Sn2Ir3O8 (P42/nmc, tetragonal), (110) surface plane | ML-r²SCAN | specific surface energy 1.0 J/m^2
Cs2RbLaH6 (Fm-3m, cubic), (110) surface plane | ML-r²SCAN | specific surface energy 0.3 J/m^2